Neural-network predictions for materials that may not exist (not calculations)

Calculations on the Ir7Pt(111) surface (space group Fm-3m, No. 225) with ML-RPBE yield a DFT-RPBE adsorption energy E_ads of O of 0.8 eV.
Calculations on the (100) surface of CsNbS5 (space group P21/c) with ML-r²SCAN yield a valence band maximum below the vacuum level of 4.5 eV.